Machine-learning estimates, not calculations

surrogate r2SCAN+rVV10 predicts that the V (100)/SrAs (10-10) interface (remark: this method failed a lab check: work of separation) has a work of separation of 2.03 J/m².

surrogate r2SCAN+rVV10 gives Fm-3m NbC(100) on Fm-3m Rh(110) a work of separation of 3.54 J/m².

surrogate r2SCAN+rVV10 gives the BaMoO4 (001)/AgLaOS (102) interface a work of separation of 0.86 J/m².

surrogate r2SCAN+rVV10 gives CuZn(110) on HfO2(101) (tetragonal zirconia structure) (remark: this method failed a lab check: a work of adhesion's change between two substrates) a work of separation of 0.73 J/m².

surrogate r2SCAN+rVV10 gives the TaTe2 (20-1)/monoclinic MoO2 (010) interface a work of separation of 0.38 J/m².

surrogate r2SCAN+rVV10 predicts that the Nb (110)/Li3NbO4 (100) interface (remark: this method failed a lab check: work of separation) has a work of separation of 1.28 J/m².

surrogate r2SCAN+rVV10 predicts that the Sr-terminated SrHfO3 (101) (orthorhombic perovskite structure)–CoAl (110) interface (remark: this method failed a lab check: a work of adhesion's change between two substrates) has a work of separation of 1.24 J/m².

surrogate r2SCAN+rVV10 gives the HfMo2 (111)/ScPtSb (110) interface (remark: this method failed a lab check: work of separation) a work of separation of 3.11 J/m².

surrogate r2SCAN+rVV10 gives the Au (110)/LaCuO2 (11-20) interface (remark: this method failed a lab check: work of separation) a work of separation of 1.01 J/m².

surrogate r2SCAN+rVV10 predicts that the Li2AgSb (110)/LiZnP (110) interface has a work of separation of 0.69 J/m².

surrogate r2SCAN+rVV10 predicts that P4/mmm SrNb4O6(001) on Cmcm TaB(010) has a work of separation of 2.24 J/m².

surrogate r2SCAN+rVV10 gives Fm-3m SrS(100) on P-4m2 InGaAs2(100) [zincblende (110)] a work of separation of 0.38 J/m².

surrogate r2SCAN+rVV10 predicts that the V2AlC (0001)/Al (100) interface has a work of separation of 4.29 J/m².

surrogate r2SCAN+rVV10 gives V(110) on GeO2(110) (rutile structure) (remark: this method failed a lab check: a work of adhesion's change between two substrates) a work of separation of 3.12 J/m².

surrogate r2SCAN+rVV10 predicts that the Ti5Te4 (110)/Pd5B2 (100) interface has a work of separation of 1.77 J/m².

surrogate r2SCAN+rVV10 gives Pnnm OsSb2(101) on P63/mmc MoSe2(0001) a work of separation of 0.44 J/m².